These calculated values have been blurred a little, so none is exact

We ran approximate HSE06 on Si on the N site next to a V_N vacancy in β-Si3N4 and found that its stabilization energy of the pair in Si_N(-1) + v_N(-1) → Si_N–v_N(-2) is 1.71 eV. When Sc occupying one Hf site adjacent to the H_i defect in monoclinic HfO2 is calculated with approximate HSE06, the binding energy of the pair in charge state +1 is 0.32 eV. When a nearest-neighbor pair of a F_i interstitial and scandium substituting for gallium in wurtzite GaN is calculated with approximate HSE06 (remark: Sc_Ga–F_i can rearrange into a lower defect; F_i can rearrange into a lower defect), the equilibrium binding energy at mid-gap is 0.65 eV. When the Au_Si-Na_i complex in silicon is calculated with approximate HSE06, the binding energy (positive if they attract) (Au_Si(0) + Na_i(+1) → Au_Si–Na_i(+1)) is 0.29 eV. We ran approximate HSE06 on the B_Si-P_C pair in 4H-SiC (remark: B_Si–P_C(0) can rearrange into a lower defect) and found that its pair binding energy for a Fermi level at the valence band's top is 1.38 eV. When a nearest-neighbor pair of a vacancy on the Si site and Ge on the Si site in α-quartz SiO2 is calculated with approximate HSE06 (remark: a lower state of Ge_Si–v_Si(+1) may be missing; Ge_Si–v_Si can rearrange into a lower defect), the binding energy of the pair in charge state +1 is 1.72 eV. We ran approximate HSE06 on a vacancy of O next to a vacancy of O in zircon-type ZrSiO4 and found that its binding energy (positive if they attract) (v_O(0) + v_O(+1) → v_O–v_O(+1)) is 1.35 eV. We ran approximate HSE06 on a single Ga atom replacing Hf adjacent to La on the Hf sublattice in HfZrO4 (space group Pc) (an ordered alloy) (remark: the host may rearrange around Ga_Hf–La_Hf(+1); a lower state of Ga_Hf–La_Hf(+1) may be missing; the host may rearrange around Ga_Hf(+1); the host may rearrange around La_Hf(+2)) and found that its binding energy with the Fermi level at the host's own trapped hole's level is 1.44 eV. When a complex of Zn substituting for Ga and substitutional Ti on the Ga site at nearest-neighbour separation in monoclinic Ga2O3 is calculated with approximate HSE06, the binding energy at E_F = the host's own trapped hole's level is 0.09 eV. We ran approximate HSE06 on substitutional silicon on the aluminum sublattice next to silicon on the aluminum site in α-Al2O3 and found that its binding energy (positive if they attract) (Fermi level at the valence band's top) is -0.78 eV. When the Mg_Ti-V_Sr pair in tetragonal SrTiO3 is calculated with approximate HSE06 (remark: sensitive to the host's soft mode; the perfect host can distort, which the reference lacks; the host may rearrange around Mg_Ti–v_Sr(0); the host may rearrange around Mg_Ti(0); the host may rearrange around v_Sr(0)), the complex binding energy for total charge 0 is 0.78 eV. We ran approximate HSE06 on the Ge_Al-Hf_Al complex in wurtzite AlN and found that its binding energy, neutral complex from neutral partners is 2.09 eV.